Rough figures, taken from calculations and perturbed at random

formula & case & method & remark & binding energy of the pair in charge state +1 [eV] \\
\hline
m-ZrO2 & La on the Zr sublattice next to Mg substituting for Zr & approximate HSE06 & the host may rearrange around La_Zr–Mg_Zr(+1); a lower state of La_Zr–Mg_Zr(+1) may be missing; the host may rearrange around Mg_Zr(+1) & 0.84 \\